Ca4Pd3Bi (I4/mmm, tetragonal) by ML-DFT (r2SCAN) => interband part of Im ε(ω) at a photon energy of 1 eV 34
CaAs5Sb7 (P21/m, monoclinic) by ML-DFT (r2SCAN) => interband part of Im ε(ω) at a photon energy of 1 eV 26